Surrogate-model predictions

rhombohedral Bi (01-15) grown on TiO2 (100) [P42/mnm] by ML-predicted r2SCAN+rVV10 (remark: this method failed a lab check: work of separation) → work of interfacial separation 0.3 J/m2
rhombohedral Pt2Te3 (0001) grown on hexagonal FeSn (0001) by ML-predicted r2SCAN+rVV10 → work of interfacial separation 1.13 J/m2
chalcopyrite AgInTe2 (110) grown on rhombohedral Sr2NBr (10-11) by ML-predicted r2SCAN+rVV10 → work of interfacial separation 0.79 J/m2
hexagonal SrIn2P2 (0001) grown on trigonal MgO2H2 (0001) by ML-predicted r2SCAN+rVV10 → work of interfacial separation 0.27 J/m2
tetragonal CuAu (110) grown on hexagonal LaZn5 (10-10) by ML-predicted r2SCAN+rVV10 → work of interfacial separation 2.71 J/m2
cubic Ge (111) grown on orthorhombic Ag2BaSnS4 (100) by ML-predicted r2SCAN+rVV10 → work of interfacial separation 1.18 J/m2
monoclinic Cu6Sn5 (100) grown on α-GaF3 (10-14) by ML-predicted r2SCAN+rVV10 (remark: this method failed a lab check: work of separation) → work of interfacial separation 0.65 J/m2
cubic CsAu (110) grown on rhombohedral Sr2NBr (10-14) by ML-predicted r2SCAN+rVV10 → work of interfacial separation 0.47 J/m2
tetragonal Mo2N (100) grown on monoclinic Ba2Bi2O5 (100) by ML-predicted r2SCAN+rVV10 (remark: this method failed a lab check: work of separation) → work of interfacial separation 1.45 J/m2
Au (001) on ReB2 (11−20) (rhenium diboride structure) by ML-predicted r2SCAN+rVV10 (remark: this method has passed no lab check, and failed one on pairs that react) → work of separation (WoS) 3.11 J/m2
orthorhombic NaAlF4 (010) grown on rhombohedral KHoS2 (0001) by ML-predicted r2SCAN+rVV10 → work of interfacial separation 0.47 J/m2
cubic Ag2O (110) grown on orthorhombic LiC (101) by ML-predicted r2SCAN+rVV10 → work of interfacial separation 1.3 J/m2
Fm-3m PbS(110) on Pm-3m RbAu(100) by ML-predicted r2SCAN+rVV10 → work of interfacial separation 0.72 J/m2
hexagonal Hf2S (10-12) grown on orthorhombic SrSn (010) by ML-predicted r2SCAN+rVV10 → work of interfacial separation 1.41 J/m2
Pnma PtSi(101) on C2/m TiO(001) by ML-predicted r2SCAN+rVV10 → work of interfacial separation 2.37 J/m2
hexagonal ZrNi3 (10-10) grown on cubic YZn (110) by ML-predicted r2SCAN+rVV10 → work of interfacial separation 3.72 J/m2
hexagonal TaSi2 (0001) grown on rhombohedral AlF3 (0001) by ML-predicted r2SCAN+rVV10 (remark: this method failed a lab check: work of separation) → work of interfacial separation 0.86 J/m2
Pm-3m ThTe(110) on Pnma TiSi(001) by ML-predicted r2SCAN+rVV10 → work of interfacial separation 1.89 J/m2
cubic MgPd (100) grown on rhombohedral Y2C (0001) by ML-predicted r2SCAN+rVV10 → work of interfacial separation 3.4 J/m2
La (001) on LaInO3 (010) (orthorhombic perovskite structure) by ML-predicted r2SCAN+rVV10 (remark: this method failed a lab check: a work of adhesion's change between two substrates) → work of separation (WoS) 3.94 J/m2
face-centered cubic Au (100) grown on monoclinic Ti8Se3 (001) by ML-predicted r2SCAN+rVV10 → work of interfacial separation 3.02 J/m2
P6/mmm TiB2(0001) on Pm-3m NbIr3(100) by ML-predicted r2SCAN+rVV10 → work of interfacial separation 6.93 J/m2
Fe2P-type Pd2Si (0001) grown on monoclinic MoO2 (100) by ML-predicted r2SCAN+rVV10 → work of interfacial separation 1.56 J/m2
CoAl (110) on ZnTiO3 (0001) (ilmenite structure) by ML-predicted r2SCAN+rVV10 (remark: this method failed a lab check: a work of adhesion's change between two substrates) → work of separation (WoS) 1.07 J/m2